Estimates, from a fitted model

Each compound, then its ML-estimated volume per atom [Å³]
Sr3ZnSi2O8 13.40
RbAs0.1Ce0.9Se2 32.7
Ba4As2Se 35.9
strontium dysprosium nickel oxide (SrDy2NiO5) 13.05
SiAs2H18C6F4 10.59
CrCoP2S6 19.31
Al2Ni3 intermetallic 11.80
Sr2Ge3PbS9 24.3
Ga4Se7Ge 25.2
Sm0.2Nd1.8V2H2S4O17 12.35
cobalt selenide (Co5Se4) 15.63
LaSnRu intermetallic 23.7
TmNi4Au0.7Pt0.3 intermetallic 13.79
K5GeP3 29.9
BaH2O1.94S0.06 13.21
Na2B10Ag2O17 11.19
potassium hafnium phosphide (K5HfP3) 31.1
BrCF6NPS3 18.04
NdGd2ClO4 16.68
Ca2BiW2 intermetallic 24.0
Li2Tm2B2TeO10 10.94
V1.92Co0.08Te2O7F2 13.18
Ca2Pd2Sn intermetallic 22.7
cadmium bismuth iodide (CdBi4I6) 39.3